Machine-learning estimates, not calculations

Compound, Method, Remark, Work of separation [J/m²]
film of hexagonal MoTe2 (0001) on cubic BAs (111)A, ML-predicted r2SCAN+rVV10, -, 0.3
P-3m1 Ta2C(01-11) on Pm-3m KTaO3(110), ML-predicted r2SCAN+rVV10, this method failed a lab check: work of separation, 2.04
P-3m1 CaZn2P2(10-11) on R-3c NaNO3(11-20), ML-predicted r2SCAN+rVV10, -, 0.64
film of cubic TiRu (110) on hexagonal ZnO (0001)A, ML-predicted r2SCAN+rVV10, this method failed a lab check: work of separation, 3.12